Ru(0001) on Ga₂O₃(01−12) (corundum structure) by ML-r2SCAN+rVV10 with HSE06 band edges → electron barrier 1.5 eV
Pt(111) on BiOCl(001) (matlockite type) by ML-r2SCAN+rVV10 with HSE06 band edges → electron barrier 0.6 eV
Li(110) on ZrSiO₄(100) (zircon type) by ML-r2SCAN+rVV10 with HSE06 band edges → electron barrier 1.1 eV
Tl(0001) on CaCO₃(10−14) (calcite type) by ML-r2SCAN+rVV10 with HSE06 band edges → electron barrier 3.1 eV
Zr(0001) on LiTaO₃(11−20) (lithium niobate type) by ML-r2SCAN+rVV10 with HSE06 band edges → electron barrier 0.9 eV
Y(0001) on Mg-terminated KMgF₃(001) (cubic perovskite type) by ML-r2SCAN+rVV10 with HSE06 band edges → electron barrier 2.5 eV
RuAl(110) on Ta₂O₅(110) (B-type pentoxide type) by ML-r2SCAN+rVV10 with HSE06 band edges → electron barrier 1.6 eV
CuAu(101) on Li-terminated LiAlO₂(101) (γ-LiAlO2 type) by ML-r2SCAN+rVV10 with HSE06 band edges → electron barrier 3.2 eV
Pt₃Sn(111) on BiOCl(001) (matlockite type) by ML-r2SCAN+rVV10 with HSE06 band edges → electron barrier 0.4 eV
Sr(111) on Ta₂O₅(111) (B-type pentoxide type) by ML-r2SCAN+rVV10 with HSE06 band edges → electron barrier 0.4 eV
Pb(001) on GeO₂(110) (rutile structure) by ML-r2SCAN+rVV10 with HSE06 band edges → electron barrier 0.4 eV
Ir(001) on LaAlO₃(10−10) (rhombohedral perovskite type) by ML-r2SCAN+rVV10 with HSE06 band edges → electron barrier 2.6 eV
Sr(111) on YVO₄(100) (zircon type) by ML-r2SCAN+rVV10 with HSE06 band edges → electron barrier 0.2 eV
TiN(001) on HfO₂(001) (baddeleyite structure) by ML-r2SCAN+rVV10 with HSE06 band edges → electron barrier 1.2 eV
Pb(111) on Bi₂O₃(−101) (bismite type) by ML-r2SCAN+rVV10 with HSE06 band edges → electron barrier 1.4 eV
CuPd(110) on SiO₂(110) (rutile structure) by ML-r2SCAN+rVV10 with HSE06 band edges → electron barrier 3.7 eV
Au(001) on CaO(001) (rock salt type) by ML-r2SCAN+rVV10 with HSE06 band edges → electron barrier 3.4 eV
W(110) on Al₂SiO₅(101) (andalusite type) by ML-r2SCAN+rVV10 with HSE06 band edges → electron barrier 2.7 eV
Ta(110) on LiYF₄(112) (scheelite type) by ML-r2SCAN+rVV10 with HSE06 band edges → electron barrier 3.6 eV
Au(111) on CaWO₄(001) (scheelite type) by ML-r2SCAN+rVV10 with HSE06 band edges → electron barrier 1.9 eV
Cu(001) on Ca-terminated CaSnO₃(010) (orthorhombic perovskite type) by ML-r2SCAN+rVV10 with HSE06 band edges → electron barrier 0.6 eV
Sn(100) on YF₃(010) (β-YF3 type) by ML-r2SCAN+rVV10 with HSE06 band edges → electron barrier 3.7 eV
Sn(100) on CaF₂(110) (fluorite type) by ML-r2SCAN+rVV10 with HSE06 band edges → electron barrier 4.4 eV
Pd(001) on TiO₂(001) (anatase structure) by ML-r2SCAN+rVV10 with HSE06 band edges → electron barrier 0.6 eV